formula; space group; system; method; remark; result
LaZrGe3; P63/mmc; -; ML-r2SCAN; probably metallic, and in good metals electrons carry most of the heat; minimum phonon thermal conductivity 0.790 W/m-K
La2Ni2GeHf; P-6m2; -; ML-r2SCAN; -; absorptive part of the interband relative permittivity at 0.75 eV 40.2
trigonal IrCuAl3; P3m1; -; ML-r2SCAN; -; square root of the mean-square Fermi velocity 9.0 ×10⁵ m/s
Y2Ga3Si; Pmm2; -; ML-r2SCAN; -; σ_abs/V for a small spherical nanoparticle in water at λ = 700–1350 nm 4.33 μm²/μm³
monoclinic LaS2Cl2; C2/m; -; ML-r2SCAN+SOC; -; conduction-band spin splitting Δc 0.0 meV
Ruddlesden–Popper potassium tetrafluoronickelate; -; -; ML-r2SCAN+U; -; in-plane (ab) hole effective mass 14.4 m_0
triclinic C22H40N2O4; P-1; -; ML-r2SCAN+SOC; -; linear spin-splitting coefficient for holes 0.0000 eV Å
Fm-3m K2Se(110) on R-3 CaSnO3(01-12); -; -; ML-r2SCAN+rVV10 with HSE06 band edges; -; Ec(K2Se) - Ec(CaSnO3) -0.12 eV
TiPbAu; I4mm; -; ML-r2SCAN; -; R(450 nm) 53.8 %
monoclinic AlBrBi; C2/m; -; ML-r2SCAN+rVV10; -; predicted Eg^SOC 0.18 eV
orthorhombic Ti6ScPd5; Immm; -; ML-r2SCAN; -; ρ 7.39 g/cm3
tetragonal Mg14ZnMnO16; P4/mmm; 300 K; ML-r2SCAN+U; -; thermal diffusivity of the lattice 7.6 mm²/s
trigonal AgPtIO6; P312; -; ML-r2SCAN+SOC; -; r2SCAN band gap with spin-orbit coupling 0.94 eV
SrCrPb2F8; Pmmm; -; ML-r2SCAN+U shifted to the HSE06 gap; -; n at 589 nm 1.70
amorphous Ge24Zn19Sn57; -; -; ML-r2SCAN+rVV10; a learned potential made the glass; CN_avg 5.2
orthorhombic MoOPt; Imm2; -; ML-r2SCAN; -; bulk modulus (K) 255 GPa
tetragonal Sr5La5Zn4N8; P4/mmm; -; ML-r2SCAN; -; elastic constant C11 140 GPa
Hf4Ti2Fe3Ir7; R-3m; -; ML-r2SCAN; -; total magnetic moment per atom 0.311 Bohr magnetons per atom
Mg8Pd2Ag; C2/m; -; ML-r2SCAN; -; mean imaginary part of the interband dielectric function from 800 to 2500 nm 39.2
tetragonal NaPN2; I-42d; -; ML-r2SCAN; -; average sound speed v_avg 5.90 km/s
orthorhombic La3Rh2Pt2Ge4; Immm; -; ML-r2SCAN; -; daylight transmittance of a 10 nm film 34.5 %
triclinic Ag8LiAl6TcF32; P-1; -; ML-r2SCAN; -; Young's modulus E 61 GPa
rhombohedral Y8ZnO4S3; R-3m; -; ML-r2SCAN+rVV10; -; average sound speed v_avg 3.75 km/s
CaAu10Cu; Pmmm; -; ML-r2SCAN; -; free-carrier plasma energy without interband screening 5.55 eV
CaNp4Se5; I4/m; -; ML-r2SCAN+rVV10; -; elastic constant C13 27 GPa
trigonal HfMn2PdRh; P3; -; ML-r2SCAN; -; σ_abs/V for a small spherical nanoparticle in water at λ = 700–1350 nm 4.72 μm²/μm³
tetragonal PMoO4; I41md; -; ML-r2SCAN+U and HSE06; -; largest longitudinal piezoelectric voltage constant 26 mV m/N
amorphous Zn89Sn11 oxide; -; -; ML-r2SCAN+rVV10; a learned potential made the glass; average nearest-neighbor bond length 1.997 Å
monoclinic CaY2Ni4Ga2; C2/m; -; ML-r2SCAN; -; resistivity–mean free path product (ρλ) 15.9 ×10⁻¹⁶ Ω m²
tetragonal SrScPt2Cu; I-4m2; -; ML-r2SCAN; -; electrical resistivity times electron mean free path (ρ·λ) for transport along the best axis 17.0 ×10⁻¹⁶ Ω m²
tetragonal K3ZrIn2; P4/mmm; -; ML-r2SCAN; -; DOS at EF 0.550 per eV per atom
triclinic C12F10CoAs4O6V2; P-1; -; ML-r2SCAN+rVV10; -; elastic constant C66 7.6 GPa